According to ML-HSE06 + spin-orbit coupling, the MgS/ZnTe0.3125S0.6875 heterojunction on GaP(001) (remark: this method failed a lab check) has a barrier height for holes going from MgS to ZnS0.6875Te0.3125 of -2.08 eV. At the ML-r²SCAN level, Ag3Ir2O7 (P3m1) shows an estimated band gap Eg of 0.00 eV. At the ML-PBEsol level, a (100)-oriented surface of gadolinium magnesium germanide (Gd2MgGe2) (P4/mbm, tetragonal) shows a work function φ of 3.77 eV. According to ML-r2SCAN+rVV10, hexagonal GaN (10-10) covered by cubic SrHg (111) (remark: this method failed a lab check) has a W_sep of 1.64 J/m². At the ML-r2SCAN with HSE06's shift level, amorphous Si34Ga19Se47 (remark: a learned potential made the glass; this method failed a lab check) shows an estimated band gap energy by the Tauc method of 1.58 eV. According to ML-r²SCAN, a (100)-oriented Bi5Sb2O12 surface (C2/m, monoclinic) has a γ_surf of 0.26 J/m². According to ML-r2SCAN+rVV10 with HSE06 band edges, F-43m InSb(110) on I4/mmm Ba2ZnN2(001), fit 2 has a barrier height for holes going from InSb to Ba2ZnN2 of -0.13 eV. According to ML-HSE06 + spin-orbit coupling, the In0.8125Al0.125Ga0.0625As/In0.25Al0.75As0.1875Sb0.8125 heterojunction on In0.75Al0.25As(001) (remark: this method failed a lab check) has a barrier height for electrons going from In0.8125Al0.125Ga0.0625As to In0.25Al0.75As0.1875Sb0.8125 of 1.08 eV.